Machine-learning estimates, not calculations

Formula  Method  Remark  Interfacial work of separation [J/m²]
I4/mmm Pt2Si(112) on Pnma GeSe(100)  estimated r2SCAN+rVV10  this method failed a lab check: work of separation  0.93
Pm-3m TiRe(110) on Imma Zn2SnO4(100) [spinel (110)]  estimated r2SCAN+rVV10  this method failed a lab check: work of separation  2.87
interface between Co(0001) and WO2(111)  estimated r2SCAN+rVV10  this method has passed no lab check, and failed one on pairs that react  2.17
Fd-3m Ti2C(100) on Im-3m W(100)  estimated r2SCAN+rVV10  -  6.51
orthorhombic SrSi6N8(100)/tetragonal ThSiO4(110) interface  estimated r2SCAN+rVV10  -  1.82
cubic SrCl2(111)/rhombohedral KNO3(11-20) interface  estimated r2SCAN+rVV10  -  0.28
interface between Sc(0001) and β-gallia-type Ga2O3(010)  estimated r2SCAN+rVV10  this method failed a lab check: a work of adhesion's change between two substrates  4.22
tetragonal BaSrTi2O6(100) [perovskite (110)]/orthorhombic Sr2Ta2O7(010) interface  estimated r2SCAN+rVV10  -  0.99
Pm-3m LaPb3(100) on Pnma GeS(100)  estimated r2SCAN+rVV10  this method failed a lab check: work of separation  0.89
cubic Pt(111)/rhombohedral CuAlO2(01-12) interface  estimated r2SCAN+rVV10  this method failed a lab check: work of separation  1.43
cubic Rh(111)/cubic ZrIr3(100) interface  estimated r2SCAN+rVV10  -  5.35
Pnma HfSi(001) on P63/mmc Pt2B(0001)  estimated r2SCAN+rVV10  -  3.96
cubic KTaO3(110)/cubic LiBr(100) interface  estimated r2SCAN+rVV10  -  0.52
interface between Ga(010) and VC(001)  estimated r2SCAN+rVV10  this method has passed no lab check, and failed one on pairs that react  1.54
cubic YbHg(110)/orthorhombic FeAl6(100) interface  estimated r2SCAN+rVV10  -  2.12
Im-3m Li(100) on Pm-3m TaIr3(100)  estimated r2SCAN+rVV10  -  3.3
cubic NdPt2(110)/cubic HfMo2(100) interface  estimated r2SCAN+rVV10  -  4.34
hexagonal ThNi2(10-11)/trigonal Sc2C(01-11) interface  estimated r2SCAN+rVV10  -  2.36
I41md TaAs(001) on Im-3m Cr(100)  estimated r2SCAN+rVV10  -  3.97
Pnma CaH2(001) on Fm-3m Rb2SnCl6(111)  estimated r2SCAN+rVV10  -  0.46
orthorhombic HfGe2(010)/hexagonal WS2(0001) interface  estimated r2SCAN+rVV10  this method failed a lab check: work of separation  0.76
interface between Ag(001) and B-terminated VB2(0001)  estimated r2SCAN+rVV10  this method has passed no lab check, and failed one on pairs that react  2.41
cubic ScPt3(100)/hexagonal Zr(0001) interface  estimated r2SCAN+rVV10  -  5.64
tetragonal Ti5Se4(110)/hexagonal HfB2(0001) interface  estimated r2SCAN+rVV10  -  2.5